Machine-learning estimates, not calculations

Al replacing a Hf atom next to interstitial Fe in polar orthorhombic HfO2 was studied in ML-predicted HSE06 (remark: shallow levels aren't counted), where its transition level for 0/-1 relative to the VBM equals 4.06 eV.